Estimates from a network trained on simulations for materials that may not exist (not first-principles results):

crystal & symmetry & case & functional & remark & result \\
\hline
SrGe4O9 & P321 & (10-10) surface, from the bulk band edges & ML-hybrid DFT (HSE06) & - & ionization potential 9.37 eV \\
SrLa$_2$Ag$_2$(101) surface & P4/mbm, #127 & - & ML-DFT (r2SCAN) & - & surface energy 0.74 J/m² \\
SrMgP$_3$O$_2$N$_5$ & P2$_1$/c, #14 & interstitial H atom, in the growth that favours it most & ML-r2SCAN with HSE06 band edges & further charges may be stable & formation energy with Fermi level in mid gap 1.78 eV \\
Ag$_2$CdGeSe$_4$ & I$\bar{4}$2m, #121 & As on the Se site & ML-hybrid DFT (HSE06) & further charges may be stable & transition level above valence band (+1/0) 0.02 eV \\
FeB-type ThSi(010) surface & - & - & ML-DFT (r2SCAN) & - & surface energy 1.24 J/m² \\
junction between InP$_{0.25}$As$_{0.75}$ and In$_{0.1875}$Al$_{0.8125}$As$_{0.3125}$Sb$_{0.6875}$ on GaSb(001) & - & - & ML-HSE06+SOC & this method failed a lab check & electron barrier from the first layer into the second 1.21 eV \\
Hf & P6$_3$/mmc, #194 & dilute solid solution of copper & ML-DFT (r2SCAN) & - & heat of solution from its element 0.66 eV \\
Ca$_2$Ta$_2$O$_7$(110) [Fd$\bar{3}$m] on top of Cu$_2$ZnSnS$_4$(100) [I$\bar{4}$] & - & - & ML-r2SCAN+rVV10 with HSE06 band edges & - & valence offset (film less substrate) -1.05 eV \\
Ni$_3$VTe$_4$ & P$\bar{4}$3m, #215 & - & ML-DFT (r2SCAN) & - & plasma frequency 2.07 eV \\
Ca$_7$Ni$_{21}$As$_{15}$P & R$\bar{3}$m, #166 & - & ML-DFT (r2SCAN) & - & shear modulus 41.2 GPa \\
LiPdH$_2$ & P4/mmm, #123 & - & ML-DFT (r2SCAN) & - & shear modulus 46.5 GPa \\
BaAu$_2$Si$_2$(010) surface & Fddd, #70 & - & ML-DFT (r2SCAN) & - & adsorption energy of F by r2SCAN -2.08 eV \\
Cd2Ga2Se5 & P21 & - & ML-r2SCAN+rVV10 & - & shear modulus 17.9 GPa \\
Zn$_8$Se$_7$S & F$\bar{4}$3m, #216 & - & ML-DFT (r2SCAN) & - & mean linear thermal expansion at 300 K 8.0 ppm/K \\
ReSi on an InGaP$_2$(110) substrate & - & - & ML-DFT (r2SCAN) & - & interface energy 1.44 J/m² \\
K2SrSi2O6 & C2/m & - & ML-hybrid DFT (HSE06) & - & predicted band gap 5.84 eV \\